Rough figures, taken from calculations and perturbed at random

We ran approximate HSE06 on the first-neighbour pair formed by N on the O sublattice and Ti substituting for Hf in hafnon, HfSiO4 (remark: N_O–Ti_Hf(+4) may not be converged; the host may rearrange around N_O–Ti_Hf(+4)) and found that its defect-pair binding energy for N_O(+4) + Ti_Hf(0) → N_O–Ti_Hf(+4) is 0.91 eV.
We ran approximate HSE06 on C on N's site next to Y on Al's site in wurtzite AlN (remark: C_N–Y_Al(+4) may not be converged; C_N(+5) may not be converged) and found that its binding energy for E_F pinned at the valence band's top is 1.1 eV.
We ran approximate HSE06 on a single F atom replacing O as a nearest neighbour of N at a site normally held by O in monoclinic HfO2 and found that its neutral-state association energy is 4.42 eV.
When F on O's site next to interstitial H in alpha-Al2O3 in R-3c is calculated with approximate HSE06 (remark: a lower state of F_O–H_i(+3) may be missing), the binding energy (positive if they attract) (F_O(+1) + H_i(+1) + h⁺ → F_O–H_i(+3)) is 0.02 eV.
When the N monovacancy as a nearest neighbour of substitutional C on the N site in orthorhombic Si2N2O is calculated with approximate HSE06 (remark: C_N–v_N(+1) can rearrange into a lower defect; C_N–v_N can rearrange into a lower defect; v_N can rearrange into a lower defect), the complex binding energy, C_N(0) + v_N(+1) → C_N–v_N(+1) is -0.25 eV.
When Cl on O's site next to interstitial H in Cu2O in Pn-3m is calculated with approximate HSE06, the complex binding energy, Cl_O(+1) + H_i(0) → Cl_O–H_i(+1) is 0.7 eV.
When an Al atom occupying a Ga site next to Mn substituting for Ga in wurtzite GaN in P63mc is calculated with approximate HSE06, the stabilization energy of the pair in Al_Ga(0) + Mn_Ga(+2) → Al_Ga–Mn_Ga(+2) is 0.01 eV.
When the F_i-F_i pair in bixbyite In2O3 in Ia-3 is calculated with approximate HSE06 (remark: F_i–F_i(+1) can rearrange into a lower defect; F_i–F_i can rearrange into a lower defect; F_i(+1) can rearrange into a lower defect; F_i can rearrange into a lower defect), the binding energy (positive if they attract) (F_i(0) + F_i(+1) → F_i–F_i(+1)) is 0.25 eV.
We ran approximate HSE06 on Cl at an O site beside C on the O site in monoclinic ZrO2 (remark: a level of C_O–Cl_O may be missing) and found that its binding energy (positive if they attract) (C_O(-2) + Cl_O(0) → C_O–Cl_O(-2)) is 0.43 eV.
When a complex of substitutional Ti on the Hf site and Mg at a site normally held by Hf at nearest-neighbour separation in Hf0.5Zr0.5O2 in hafnia's polar orthorhombic form, with Hf and Zr in alternate (001) planes is calculated with approximate HSE06, the fixed-charge binding energy (q = -3) is -0.7 eV.
We ran approximate HSE06 on one Hf atom in place of a host La atom and the Zr_La substitutional defect side by side in hexagonal La2O3 in P-3m1 and found that its complex binding energy with E_F at the conduction band's bottom is 0.46 eV.
We ran approximate HSE06 on the Al_Y-Ca_Y complex in bixbyite Y2O3 and found that its reaction energy gain for Al_Y(+1) + Ca_Y(-1) → Al_Y–Ca_Y(0) is 0.85 eV.